RbZn4Sb3O12 (RT): ML-estimated average atomic volume = 13.2 Å^3
Cu1.62Zn0.38O (RT): ML-estimated average atomic volume = 12.7 Å^3